ML estimates for possibly hypothetical materials (not first-principles results).

With ML-r2SCAN+rVV10, we obtain for Mn2Te3S (Pm) a cohesive energy per atom with spin-orbit coupling (SOC) of 3.30 eV per atom.

Calculations on Ca2IrAg (P4/mmm) with ML-r2SCAN yield a cohesive energy per atom with spin-orbit coupling (SOC) of 3.65 eV per atom.

With ML-r2SCAN, we obtain for Rb12La2Y2ZnSi2Rh (Fm-3m, No. 225) a cohesive energy per atom with spin-orbit coupling (SOC) of 2.17 eV per atom.

Calculations on VNb6Rh2 (C2/m, No. 12) with ML-r2SCAN yield a cohesive energy per atom with spin-orbit coupling (SOC) of 6.19 eV per atom.

Calculations on MnNi2PdHg (P21/m, No. 11) with ML-r2SCAN yield a cohesive energy per atom with spin-orbit coupling (SOC) of 3.54 eV per atom.

Calculations on SrIr4Ga6 (I-42m, No. 121) with ML-r2SCAN yield a cohesive energy per atom with spin-orbit coupling (SOC) of 4.48 eV per atom.

With ML-r2SCAN, we obtain for Rh2Pd3La2 (P-1, No. 2) a cohesive energy per atom with spin-orbit coupling (SOC) of 5.08 eV per atom.

Calculations on Ba6SbP2Br3 (C2/m, No. 12) with ML-r2SCAN+rVV10 yield a cohesive energy per atom with spin-orbit coupling (SOC) of 4.10 eV per atom.